Estimated by a model fitted to DFT

{"formula": "SiC", "sg": "F-43m", "case": "Nb migration by the vacancy mechanism, 3C, on Si's site, paired with a vacancy of Si, charge -1", "xc": "ML-predicted r2SCAN", "kinetic barrier to long-range diffusion [eV]": 4.54}
{"formula": "fluorite CaF2", "case": "F monovacancy in the first coordination shell of one Sr atom in place of a host Ca atom", "xc": "ML-predicted HSE06", "binding energy (positive if they attract) (Sr_Ca(0) + v_F(-1) → Sr_Ca–v_F(-1)) [eV]": 0.28}
{"formula": "orthorhombic Si2N2O", "case": "complex of C in place of one O atom and Sc replacing a Si atom", "xc": "ML-HSE06", "association energy for C_O(+1) + Sc_Si(+1) + h⁺ → C_O–Sc_Si(+3) [eV]": 3.01}
{"formula": "alpha-Al2O3", "sg": "R-3c", "case": "Mg on Al's site next to Mn on Al's site", "xc": "ML-predicted HSE06", "binding energy (positive if they attract) (Mg_Al(-1) + Mn_Al(-1) → Mg_Al–Mn_Al(-2)) [eV]": -0.49}
{"formula": "Hf0.5Zr0.5O2 in hafnia's polar orthorhombic form, with Hf and Zr in alternate (001) planes", "case": "substitutional Ta on the Hf site next to Cu occupying one Zr site", "xc": "surrogate HSE06", "binding energy (positive if they attract) (Cu_Zr(-2) + Ta_Hf(+1) → Cu_Zr–Ta_Hf(-1)) [eV]": 0.58}
{"formula": "zinc-blende ZnS", "case": "Pd in interstitial configuration with charge 0", "xc": "ML-estimated r2SCAN", "migration energy [eV]": 0.51}
{"formula": "β-Ga2O3", "case": "first-neighbour pair formed by the Fe_Ga substitutional defect and a single Cu interstitial", "xc": "ML-predicted HSE06", "binding energy when E_F lies at the conduction band's bottom [eV]": 0.8}
{"formula": "hafnon, HfSiO4", "case": "Mg on Si's site next to Na on Hf's site", "xc": "ML-estimated HSE06", "charge-conserving binding energy for Mg_Si(+1) + Na_Hf(0) → Mg_Si–Na_Hf(+1) [eV]": 1.59}